Estimated by a model fitted to DFT

When a cubic AlSb (110)/orthorhombic SiB3 (010) junction is calculated with surrogate r2SCAN+rVV10, the work of separation (WoS) is 1.74 J/m².
When a cubic Ge (111)/cubic Cs2PtCl6 (111) junction is calculated with surrogate r2SCAN+rVV10, the work of separation (WoS) is 0.46 J/m².
We ran surrogate r2SCAN+rVV10 on a tetragonal Cr5B3 (101)/monoclinic Pt3Si (10-1) junction and found that its work of separation (WoS) is 4.39 J/m².
We ran surrogate r2SCAN+rVV10 on P213 ZrOS(100) on Pnma SrHfO3(101) and found that its work of separation (WoS) is 2.3 J/m².